Machine-learning estimates, not calculations

| Formula | Theory | Remark | Work of separation [J/m²] |
|---|---|---|---|
| NiAl(110) on TiSi2(001) (C54 structure) | ML-r2SCAN+rVV10 | this method has passed no lab check, and failed one on pairs that react | 3.17 |